{"formula": "Ru(0001) on SrMoO4(001) (scheelite structure)", "xc": "ML-r2SCAN+rVV10 with HSE06 band edges", "φ_Bn [eV]": 1.0}